Surrogate-model predictions

Formula  Space group  Case  Functional  Result
β-SiC  -  Cl occupying one C site in the first coordination shell of the O interstitial  ML-HSE06  binding energy (attraction positive) for Cl_C(+3) + O_i(0) → Cl_C–O_i(+3) 0.08 eV
zinc-blende GaP  -  one Nb atom in place of a host Ga atom and a vacancy on the Ga sublattice side by side  surrogate HSE06  pair binding energy for a Fermi level at mid-gap 1.59 eV
zinc-blende InP  -  Li at a site normally held by In with one O atom in an interstitial position as its nearest neighbour  surrogate HSE06  defect-pair binding energy for Li_In(-1) + O_i(0) → Li_In–O_i(-1) 0.64 eV
2H-MoS2  P63/mmc  one B atom in place of a host Mo atom directly beside the Zn_Mo substitutional defect  ML-HSE06  complex binding energy with E_F at the valence band's top 0.92 eV
cubic GaAs  -  nearest-neighbor pair of a Li atom at an interstitial site and interstitial C  estimated HSE06  binding energy of the +1 complex 0.49 eV
2H-WSe2  P63/mmc  complex of As substituting for W and Ta on the W site  ML-HSE06  stabilization energy of the pair in As_W(-1) + Ta_W(-1) → As_W–Ta_W(-2) -0.43 eV
baddeleyite (ZrO2)  -  Mg at a site normally held by Zr with one Zn atom in place of a host Zr atom as its nearest neighbour  ML-estimated HSE06  binding energy (attraction positive) for Mg_Zr(0) + Zn_Zr(0) → Mg_Zr–Zn_Zr(0) 1.12 eV
bixbyite In2O3  -  F-on-O substitution and one P atom in place of a host In atom on neighbouring sites  estimated HSE06  Fermi-level-dependent binding energy at mid-gap -0.06 eV